# Surrogate-model predictions (not calculations)

Within ML-r2SCAN, La3AlSn (space group C2/m, No. 12) is found to have a Drude plasma frequency of 1.70 eV.
Li2MnSi3 (space group P63/mmc) was studied in ML-r2SCAN, where its Drude plasma frequency equals 2.64 eV.
Zr6Co2Sn (space group Immm, No. 71) was studied in ML-r2SCAN, where its Drude plasma frequency equals 1.81 eV.
TiAl2CuPt2 (space group Pnma) was studied in ML-r2SCAN, where its Drude plasma frequency equals 3.27 eV.